Approximate values: calculated results with some random noise added.

Entry for yttrium on the hafnium site complexed with copper at an interstitial site in monoclinic hafnium oxide (P2₁/c): approximate r2SCAN binding energy (positive if they attract) (Y_Hf(-1) + Cu_i(+3) → Y_Hf–Cu_i(+2)) = about 0.58 eV.
For lithium on the zinc site complexed with tin on the zinc site in B4 zinc oxide (remark: a level of Li_Zn(0) may be missing; Li_Zn probably holds its hole too weakly here), approximate HSE06 gives the binding energy (positive if they attract) (between neutral defects) as 3.34 eV.
Checked the approximate HSE06 segregation energy (from the interior of Ge) for Cl_i at the Ge/Si₀.₂₅Ge₀.₇₅(001) heterointerface (1.59×10¹⁴ per cm²) (remark: another sort of site lies lower; the alloy is an ordered stand-in) and got about -0.17 eV.
Approximate HSE06 puts the binding energy (positive if they attract) (between neutral defects) for silicon on the hafnium site complexed with yttrium on the hafnium site in o-hafnium oxide (Pca2₁) at 0.38 eV.
Using approximate r2SCAN (Ansatz, on VASP's structure, cells: 2), we find that the shift of the electron barrier for substitutional As on Si site 1 of plane 4, with 4 Si nearest neighbors, in sample 1 of an amorphous Mo₀.₃₃Si₀.₆₇ contact to Si is -0.7 eV.
The table lists the approximate r2SCAN+rVV10 unrelaxed work of separation for an IrO₂ (110) contact to 1L-BiOBr (remark: the sheet didn't stay whole) as 0.0 J/m².
If approximate r2SCAN with HSE06 band edges is used for TaMoN on SiGe(110) (remark: this method failed its lab check), the resulting hole barrier is -0.3 eV.
With the approximate r2SCAN+rVV10 with HSE06 band edges functional, the electron barrier from the lower sheet into the upper for 1L-MoSSe/1L-WTe₂ works out to 0.15 eV.
If you need the binding energy (positive if they attract) (Zn_Al(-1) + v_Al(-2) → Zn_Al–v_Al(-3)) for zinc on the aluminum site complexed with an aluminum vacancy in wurtzite aluminum nitride (P6₃mc) (remark: Zn_Al–v_Al can rearrange into a lower defect; v_Al can rearrange into a lower defect), approximate PBE0 gives -0.4 eV.
